Machine-learning estimates, not calculations

The complex formed by an interstitial Fe atom and substitutional B on the Al site (Fe_i–B_Al) in wurtzite aluminium nitride was studied in ML-HSE06 hybrid DFT (remark: shallow levels aren't counted), where its transition level above valence band (+2/+1) equals 1.71 eV.
Within estimated HSE06 hybrid DFT, the complex formed by an O self-interstitial and an interstitial Fe atom (O_i–Fe_i) in ferroelectric orthorhombic hafnium(IV) oxide (remark: shallow levels aren't counted) is found to have a transition level below conduction band (-2/-4) of 0.54 eV.
The complex formed by substitutional Sc on the Si site and substitutional Cl on the C site (Sc_Si–Cl_C) in 4H-carborundum was studied in ML-predicted HSE06 hybrid DFT, where its binding energy (positive if they attract) (Cl_C(+1) + Sc_Si(-1) → Cl_C–Sc_Si(0)) equals 1.4 eV.
Within ML-estimated HSE06 hybrid DFT, the complex formed by an interstitial H atom and substitutional Sr on the Al site (H_i–Sr_Al) in cubic aluminium arsenide is found to have a binding energy (positive if they attract) (Sr_Al(-1) + H_i(+1) → Sr_Al–H_i(0)) of 0.99 eV.
The complex formed by an interstitial Li atom and O on a lattice site (Li_i–O_C) in cubic diamond (carbon) was studied in ML-estimated HSE06 hybrid DFT (remark: shallow levels aren't counted), where its transition level below conduction band (+2/+1) equals 5.09 eV.
The complex formed by an interstitial F atom and substitutional Ag on the Al site (F_i–Ag_Al) in sapphire (aluminum(III) oxide) was studied in estimated HSE06 hybrid DFT, where its binding energy (positive if they attract) (between neutral defects) equals 0.99 eV.
Within estimated HSE06 hybrid DFT, the complex formed by an interstitial Co atom and Te on a lattice site (Co_i–Te_Si) in diamond cubic elemental silicon (Fd-3m, no. 227) is found to have a binding energy (positive if they attract) (Te_Si(+2) + Co_i(+1) → Te_Si–Co_i(+3)) of -0.83 eV.
Interstitial Pd diffusion in tetragonal zirconium(IV) oxide (P4_2/nmc, no. 137) (doubly positive) was studied in surrogate r2SCAN meta-GGA, where its migration barrier equals 2.21 eV.